Estimates, from a fitted model

# ML-estimated incompressibility [GPa]
PtSn2Ca 77
HfB1.84Ta0.16 246
TmP2 90
Ba3CeSn2O9 134
CeTc6Ir12 309
Sc2Si2GeO8 (space group C2/c) 153
Na4.85Fe0.15PbO6 62
Mn4YN12 73